## AlNb in Cm
ML-DFT-r2SCAN results
density: 5.92 g/cm^3

## AgNiMg2 in Fm-3m
ML-DFT-r2SCAN results
density: 5.63 g/cm^3